ML-r2SCAN+rVV10 predicts that monoclinic Cs5SnBi2P (P2_1/c, monoclinic) has a conduction-band effective mass of 0.34 m_e.

ML-r2SCAN meta-GGA predicts that monoclinic La4DyTi4AlO17 (P2_1, monoclinic) has a conduction-band effective mass of 1.89 m_e.

ML-r2SCAN meta-GGA predicts that orthorhombic YPdScSe3 (Cmcm, orthorhombic) has a conduction-band effective mass of 0.94 m_e.

ML-r2SCAN meta-GGA gives tetragonal ordered MgSe0.5S0.5 (P-4m2, tetragonal) a conduction-band effective mass of 0.262 m_e.

ML-r2SCAN+rVV10 predicts that monoclinic C10H8FN3O4 (P2_1, monoclinic) has a conduction-band effective mass of 8.8 m_e.

ML-r2SCAN meta-GGA predicts that hexagonal Lu4Ga2O9 (P6_3/mmc, hexagonal) has a conduction-band effective mass of 0.43 m_e.

ML-r2SCAN meta-GGA gives rhombohedral ordered CsZn0.75Cd0.25F3 (R-3m, rhombohedral) a conduction-band effective mass of 0.50 m_e.

ML-r2SCAN+rVV10 predicts that triclinic Pb2ZnO2IBr (P1, triclinic) has a conduction-band effective mass of 0.58 m_e.

ML-r2SCAN meta-GGA predicts that CsAuSiO4 (P63) has a conduction-band effective mass of 4.4 m_e.

ML-r2SCAN meta-GGA predicts that monoclinic GaY2(PO4)3 (C2, monoclinic) has a conduction-band effective mass of 0.59 m_e.

ML-r2SCAN+rVV10 gives monoclinic Ca2ZnSbAs (P2_1/m, monoclinic) a conduction-band effective mass of 0.64 m_e.

ML-r2SCAN+rVV10 predicts that triclinic K6Be2Sn3HgTe12 (P-1, triclinic) has a conduction-band effective mass of 0.80 m_e.